Crystal	Symmetry	Theory	Result
Li6Zn5NiF8	Pmn21	ML-r2SCAN, quasi-harmonic to first order	direction-averaged linear expansion coefficient α_L(300 K) computed with the r2SCAN functional 21.7 ppm/°C
HgTe3Pd6Pt	#215	ML-r2SCAN, quasi-harmonic to first order	direction-averaged linear expansion coefficient α_L(300 K) computed with the r2SCAN functional 14.8 ppm/°C
BaLa2O4	Pnma	ML-r2SCAN	average linear thermal expansion coefficient at 300 K 12.3 ppm/°C
MgBeCa2O4	#82	ML-r2SCAN, quasi-harmonic to first order	direction-averaged linear expansion coefficient α_L(300 K) computed with the r2SCAN functional 7.5 ppm/°C